Estimates, from a fitted model

Columns: ML-estimated average atomic volume [Å^3]; ML-estimated volume modulus [GPa]; ML-estimated fusion temperature [kelvins]
Dy9Hf11 intermetallic: 26.4 65 1775
RbBH5C6Sn3: 15.88 18.6 679
Ca2AsBrO7: 14.35 61 1217
MgAlPd2 intermetallic: 14.84 129 1641
Ca2LuNbO6 (calcium lutetium niobium oxide): 12.78 150 2534
MgAgBS3: 19.03 56 1132
NiSi4 (nickel silicide): 14.69 133 1083
Sr3AlSe4Cl: 27.2 40.7 1554